Learned estimates of DFT results for materials that may not exist.

We ran ML-HSE06+SOC on ZnSe0.3125Te0.6875/In0.625Al0.375Sb on AlSb(001) (remark: this method failed a lab check) and found that its band offset VBM(first layer) − VBM(second layer) is -0.77 eV.

We ran ML-r2SCAN on the amorphous SiO$_{2}$/HfO$_{2}$ interface modified by an oxide layer of 50 at.% Ba and 50 at.% In on a cation basis (remark: a learned potential made the glass; this method failed a lab check; the HfO2 is largely crystalline) and found that its change in threshold voltage is -0.909 V.

We ran ML-r²SCAN+rVV10 with HSE06 band edges on HfS$_{2}$(0001) [P$\bar{3}$m1] on top of YPtSb(100) [F$\bar{4}$3m] and found that its band offset VBM(film) − VBM(substrate) is -1.71 eV.

When Fm-3m SrF2(111) on Pm-3m BaSnO3(100), fit 2 is calculated with ML-r²SCAN+rVV10 with HSE06 band edges, the band offset VBM(film) − VBM(substrate) is -2.91 eV.

We ran ML-r2SCAN on a TaNi/a-HfSiO$_{4}$ stack (remark: a learned potential made the glass) and found that its unrelaxed work of adhesion is 1.72 J/m^2.

We ran ML-GW (G0W0 from HSE06) on Cu3MnSe2S2 in C2 and found that its predicted E$_{g}$ is 0.13 eV.

We ran ML-HSE06+SOC on the Al$_{0.75}$Ga$_{0.25}$As$_{0.875}$P$_{0.125}$/In$_{0.875}$Ga$_{0.125}$As$_{0.8125}$P$_{0.1875}$ heterojunction on a (001) InP substrate (remark: this method failed a lab check) and found that its band offset VBM(first layer) − VBM(second layer) is -0.27 eV.

We ran ML-r²SCAN+rVV10 on orthorhombic barium iron germanide (BaFeGe) in #26 and found that its formation energy per atom is -0.26 eV atom⁻¹.

We ran ML-r2SCAN on orthorhombic Ge$_{6}$O$_{5}$ in #44 and found that its predicted E$_{g}$ is 1.21 eV.

When amorphous Er0.7Al0.3O0.91N0.39 on GaN is calculated with ML-r²SCAN with hybrid band edges (remark: a learned potential made the glass; this method failed a lab check; 4f levels left out), the conduction band offset (CBO, the insulator relative to the semiconductor) is 1.18 eV.

We ran ML-r2SCAN on amorphous Ge$_{0.58}$C$_{0.42}$ (2.861 g/cc) (remark: a learned potential made the glass) and found that its low-frequency dielectric constant is 18.2.

We ran ML-r²SCAN+rVV10 with HSE06 band edges on a WSi$_{2}$(110) contact to 1L PdS$_{2}$ (remark: this method failed a lab check) and found that its barrier height Φ$_{Bn}$ is 0.72 eV.

We ran ML-r2SCAN on Pr2PdTiO7 in Imma (remark: 4f levels left out) and found that its predicted E$_{g}$ is 0.92 eV.

When a (110) slab of orthorhombic calcium zinc germanide (Ca$_{7}$Zn$_{4}$Ge$_{6}$) in #65 is calculated with ML-r2SCAN, the work function is 3.18 eV.

We ran ML-r²SCAN+U+rVV10 on a (10$\bar{1}$4) slab of rhombohedral thallium gallium fluoride (TlGaF$_{6}$) in #148 (from the bulk band edges) and found that its ionization energy is 11.12 eV.

When amorphous Zr$_{0.81}$Ga$_{0.19}$O$_{1.91}$ is calculated with ML-r²SCAN+rVV10 (remark: a learned potential made the glass), the formation energy is -3.39 eV atom⁻¹.

When BaS(100) [Fm$\bar{3}$m] on top of Sr$_{4}$P$_{2}$O(001) [I4/mmm], fit 2 is calculated with ML-r²SCAN+rVV10 with HSE06 band edges, the band offset VBM(film) − VBM(substrate) is -1.48 eV.

When a (001) slab of orthorhombic Pd-Ag-Al compound PdAg$_{2}$Al$_{6}$ in #71 is calculated with ML-r2SCAN, the work function is 4.29 eV.

We ran ML-r2SCAN on Sr8La2Zn5Ga2Pd in P63mc and found that its free-carrier plasma frequency is 1.57 eV.

When cubic ordered ZnTe$_{0.25}$Se$_{0.75}$ in #215 is calculated with ML-r²SCAN+rVV10, the direction-averaged coefficient of linear thermal expansion (CLTE) at room temperature is 7.6 ×10⁻⁶ K⁻¹.

We ran ML-r2SCAN on monoclinic Y-Cu-In compound Y$_{2}$CuIn$_{2}$ in #12 and found that its incompressibility is 69 GPa.

When Au replacing Sr (AuSr) in rhombohedral ordered Ca$_{1.5}$Sr$_{0.5}$ZnWO$_{6}$ in #160 is calculated with ML-HSE06 (remark: further charges may be stable), the (+/0) charge transition level above the VBM is 1.40 eV.

We ran ML-r²SCANh on Ag16MgZn7Si8Se32 in I-4 and found that its formation energy per atom is -0.54 eV atom⁻¹.

When amorphous Sn$_{0.43}$Zn$_{0.29}$In$_{0.28}$O$_{x}$ is calculated with ML-r²SCAN+rVV10 (remark: a learned potential made the glass), the mass density is 6.50 g/cm³.

We ran ML-SCAN on triclinic zirconium niobium boride (Zr$_{3}$Nb$_{2}$B$_{16}$) in #1 and found that its predicted E$_{g}$ is 0.00 eV.

When amorphous Si$_{0.57}$Ge$_{0.39}$Ca$_{0.04}$O$_{1.96}$ is calculated with ML-r²SCAN+rVV10 (remark: a learned potential made the glass), the elastic modulus is 58 GPa.

We ran ML-HSE06+SOC on the In$_{0.25}$Ga$_{0.75}$As$_{0.1875}$P$_{0.8125}$/GaAs heterojunction on a (001) In$_{0.125}$Al$_{0.875}$As substrate (remark: this method failed a lab check) and found that its band offset VBM(first layer) − VBM(second layer) is -0.28 eV.

We ran ML-r2SCAN on rhombohedral Sr-Pd-Cu compound Sr$_{3}$Pd$_{8}$Cu in #160 and found that its formation energy per atom is -0.46 eV atom⁻¹.

When bilayer NbTe$_{2}$Br$_{2}$ is calculated with ML-r²SCAN+rVV10 (remark: this method failed a lab check), the work of adhesion (W$_{ad}$) is 0.239 J/m^2.

When La3V6Si2AsO20 in Cmc21 is calculated with ML-r²SCAN and r²SCAN+rVV10, the static relative permittivity is 17.3.

We ran ML-r2SCAN on amorphous Al$_{0.43}$Y$_{0.35}$Sc$_{0.22}$O$_{1.5}$ (remark: a learned potential made the glass) and found that its formation energy is -3.45 eV atom⁻¹.

We ran ML-r2SCAN on Ru2HoGe2 in I4/mmm and found that its formation energy per atom is -0.70 eV atom⁻¹.